Machine-learning estimates, not calculations

diamond cubic elemental silicon (Fd3̄m), aluminum-sodium pair (Al_Si–Naᵢ)
functional: ML-predicted HSE06
association energy for Al_Si¹⁻ + Naᵢ¹⁺ ⇌ (Al_Si–Naᵢ)⁰ (positive means attraction): 0.57 eV

monoclinic hafnium dioxide (P2₁/c), tin-hafnium pair (Sn_Hf–Hfᵢ)
functional: ML-predicted HSE06
association energy for Sn_Hf²⁻ + Hfᵢ¹⁻ ⇌ (Sn_Hf–Hfᵢ)³⁻ (positive means attraction): 0.87 eV

monoclinic hafnium zirconate (Pc), germanium-beryllium pair (Ge_Zr–Beᵢ), an ordered alloy
functional: ML-estimated HSE06
association energy for neutral defects (positive means attraction): 2.14 eV